All values below are estimates from a machine-learned model of what the named method would give, not calculations or measurements. Some random noise has been added.

What does ML-predicted DFT (r2SCAN) give for the interfacial segregation energy (energy at the preferred interface site, taking the semiconductor interior as zero) of the S_i defect located at the Si(001)/a-SiO2 boundary (remark: an idealized interface; a learned potential made the glass)? -2.56 eV.
Density functional theory with ML-predicted DFT (r2SCAN) puts the dopant segregation energy (positive if the dopant prefers the semiconductor interior to every interface site) for the ScRh3 (relaxed from COD 2310176)/Si(110) interface with an interstitial O atom (remark: an idealized interface) at -0.7 eV.
Entry for the GeSeV complex in diamond cubic Si (Fd-3m): ML-predicted hybrid DFT (HSE06) overall cluster binding energy (all species neutral, positive when more stable than the fully separated parts) = 3.3 eV.
For the Te–Fe complex (Te_{S}–Fe_{Zn}) in cubic ZnS, ML-predicted hybrid DFT (HSE06) gives the binding energy (positive if they attract) (between neutral defects) as 1.0 eV.
The ML-predicted hybrid DFT (HSE06) prediction for the binding energy for neutral defects (> 0 is attractive) of Pt_In-Pd_i in indium monophosphide is 0.44 eV.
Our ML-predicted r2SCAN+rVV10 estimate of the work of separation for an overlayer of Ni(111) on ZrO2(111) (baddeleyite structure) with O impurities at 5.1e14 cm⁻² at the buried interface (remark: this method failed a lab check: a work of adhesion's change between two substrates) is 1.4 J m⁻².
The entry for a Pt–In defect pair (PtSi–InSi) in diamond cubic Si (Fd-3m, cubic) records the ML-predicted hybrid DFT (HSE06) binding energy of the complex for neutral defects (> 0 is attractive) as 0.7 eV.
The ML-predicted hybrid DFT (HSE06) number for the binding energy Eb for neutral pair from neutral constituents (positive = bound) of the Cl interstitial neighboring Re replacing Zn in zinc-blende ZnS (F-43m) is 4.1 eV.
Checked the ML-predicted hybrid DFT (HSE06) complex binding energy (sum of the two neutral formation energies minus that of the neutral pair) for ML WSe2 with O occupying one Se site sitting right next to a single Sc adatom and got about 1.65 eV.
